Surrogate-model predictions

compound, functional, remark, work of interfacial separation [J/m2]
CaMoO4(001) with a Cd(0001) overlayer, ML-predicted r2SCAN+rVV10, this method failed a lab check: work of separation, 0.47
CeO2(111) with a NbP(001) overlayer, ML-predicted r2SCAN+rVV10, this method failed a lab check: work of separation, 3.07
TiO2(101) [P42/mnm] with a rhombohedral MoS2(0001) overlayer, ML-predicted r2SCAN+rVV10, -, 0.36
NbIr(101) with an YSe(100) overlayer, ML-predicted r2SCAN+rVV10, -, 2.04
bcc W(100) with an In(001) overlayer, ML-predicted r2SCAN+rVV10, -, 3.59
NdMg2(100) with a Ti3O(0001) overlayer, ML-predicted r2SCAN+rVV10, -, 2.79
LiO(10-12) with an YPt3(111) overlayer, ML-predicted r2SCAN+rVV10, this method failed a lab check: work of separation, 2.6
WC(10-10) with a monoclinic MoO2(100) overlayer, ML-predicted r2SCAN+rVV10, -, 2.08